Surrogate-model predictions

Calculations on Li(110) on Ti-ended TiB2(0001) (aluminium diboride structure) with ML-estimated r2SCAN+rVV10 (remark: this method has passed no lab check, and failed one on pairs that react) yield a work of separation of 2.23 J m⁻².

With ML-estimated r2SCAN+rVV10, we obtain for B1 NdTe(100) on a rhombohedral NdAlO3(10-14) substrate (remark: this method failed a lab check: work of separation) a work of separation of 1.08 J m⁻².

With ML-estimated r2SCAN+rVV10, we obtain for cubic Rb2O(111) on an orthorhombic As2O5(101) substrate a work of separation of 2.06 J m⁻².

With ML-estimated r2SCAN+rVV10, we obtain for tetragonal TiH2(101) on a MgCu2-type HfMo2(111) substrate a work of separation of 4.22 J m⁻².